Neural-network predictions for known or invented materials (not simulated directly)

When TiInSiBrO8 [R3m, No. 160] is calculated with ML-r2SCAN shifted to the HSE06 gap, the refractive index at 589 nm is 2.02.
When AgBaCl4 [I4/mcm] is calculated with ML-r2SCAN shifted to the HSE06 gap, the efficiency of an ideal solar cell 0.5 μm thick by direct absorption is 22.8 %.
When Na2Sc2ZrS6 [C2/m] is calculated with ML-r2SCAN+rVV10, the distance to the next conduction band is 0.22 eV.
We ran ML-DFT (r2SCAN) on ScSi2 [Cmcm] and found that its lowest plasma frequency is 4.15 eV.
We ran ML-DFT (r2SCAN) on the yttrium aluminum oxide Y3Al5O12 [Ia-3d, No. 230] and found that its gap slope with pressure is 7 meV/GPa.
We ran ML-r2SCAN shifted to the HSE06 gap on CaP2O6 [Cc, No. 9] and found that its birefringence at 589 nm is 0.0212.
We ran ML-DFT (r2SCAN) on Ba2PdGeO6 [P-3m1] and found that its hole mass (along c) is 2.41 m_e.
When Sr3Pd2Al3 intermetallic [Cmcm, No. 63] is calculated with ML-DFT (r2SCAN), the reflectance (550 nm) is 56.7 %.
We ran ML-DFT (r2SCAN) on ZrSc3In15Fe2Co2Si2 [P-62m, No. 189] and found that its colour CIELAB (L*) is 80.7.
We ran ML-DD-r2SCANH with spin-orbit coupling on V8SnGeO24 [P-1] and found that its excess of the least direct gap over the band gap by DD-r2SCANH is 0.039 eV.
When the bismuth indium oxide BiInO3 [Pna21, No. 33] (temperature: 300 K) is calculated with ML-DFT (r2SCAN), the lattice thermal conductivity (c) is 2.97 W/(m K).
We ran ML-r2SCAN+U on the europium magnesium oxide Eu3MgO6 [P1, No. 1] and found that its rms Fermi velocity is 0.511 ×10⁵ m/s.